Machine-learning estimates, not calculations

compound & case & functional & migration barrier [eV] \\
\hline
orthorhombic N2OSi2 & Mo hopping between interstitial positions, q=+3 & ML-estimated DFT (r2SCAN) & 0.9 \\